Neural-network predictions for known or invented materials (not first-principles results)

Task: estimate the ML-r²SCAN+rVV10 with HSE06 band edges result for P4/nmm NaMgAs(001) on I-43d Bi4Si3O12(110).
Answer: hole barrier from NaMgAs into Bi4Si3O12 2.75 eV

Task: estimate the ML-r²SCAN result for SiRuO4 (P2_1/m).
Answer: electronic dielectric constant 6.54

Task: estimate the ML-r²SCAN+rVV10 result for ZrTe(10-10) on top of SnF4(001) (remark: this method failed a lab check).
Answer: work of separation 0.33 J m-2

Q: What does ML-HSE06 + SOC give for the junction between In0.1875Al0.125Ga0.6875As and In0.25Al0.375Ga0.375P, coherently strained to (001)-oriented In0.1875Ga0.8125P (remark: this method failed a lab check)?
A: The electron barrier from In0.1875Al0.125Ga0.6875As into In0.25Al0.375Ga0.375P is 0.05 eV.

Task: estimate the ML-r²SCAN+rVV10 with HSE06 band edges result for CaF2(110) deposited on Mg3Sb2(0001).
Answer: hole barrier from CaF2 into Mg3Sb2 -6.90 eV

Q: What does ML-r²SCAN+U give for MnCs2I2F4 (I4/mmm)?
A: The conduction-band effective mass is 4.4 m0.

Q: What does ML-r²SCAN+rVV10 give for monolayer GeSe on Os(0001)?
A: The unrelaxed W_sep is 2.48 J m-2.

Q: What does ML-r²SCAN give for the (101) facet of Ba2Ge3 (Cmcm)?
A: The work function Φ is 2.73 eV.